Approximate values: calculated results with some random noise added.

The entry for Ru alloyed with Cu (T = 700 K) records the approximate DFT-r2SCAN free energy of segregation to grain boundaries as -0.51 eV.
Approximate DFT-r2SCAN | Ir alloyed with P (T = 800 K) | free energy of segregation to grain boundaries | about -1.81 eV
Going by approximate DFT-r2SCAN, the free energy of segregation to grain boundaries for Ga in Ni at 450 K should be about -0.38 eV.
Evaluating the free energy of segregation to grain boundaries for Mo alloyed with Ta (T = 650 K) with approximate DFT-r2SCAN gives 0.00 eV.
At the approximate DFT-r2SCAN level, the free energy of segregation to grain boundaries for Ni alloyed with Au (T = 400 K) is about -0.55 eV.
The free energy of segregation to grain boundaries obtained with approximate DFT-r2SCAN for Na in Ir at 700 K is -0.86 eV.
If approximate DFT-r2SCAN is used for Ru alloyed with vanadium (T = 800 K), the resulting free energy of segregation to grain boundaries is -0.2 eV.
Next is Na in Pt at 550 K, where approximate DFT-r2SCAN puts the free energy of segregation to grain boundaries at -0.52 eV.
The approximate DFT-r2SCAN functional places the free energy of segregation to grain boundaries for S in Ru at 650 K at -1.7 eV.
Density functional theory with approximate DFT-r2SCAN puts the free energy of segregation to grain boundaries for Co alloyed with Li (T = 450 K) at -0.13 eV.
The value we adopt for the approximate DFT-r2SCAN free energy of segregation to grain boundaries of Rh alloyed with Al (T = 500 K) is -0.05 eV.
The short answer is that the approximate DFT-r2SCAN free energy of segregation to grain boundaries for Pb in Ti at 600 K is about -0.51 eV.
In the approximate DFT-r2SCAN description of Pt alloyed with Na (T = 550 K), the free energy of segregation to grain boundaries is about -0.3 eV.
In approximate DFT-r2SCAN, the free energy of segregation to grain boundaries associated with Ti alloyed with W (T = 650 K) is about -0.52 eV.
Approximate DFT-r2SCAN | Rh alloyed with Nb (T = 650 K) | free energy of segregation to grain boundaries | about -0.13 eV
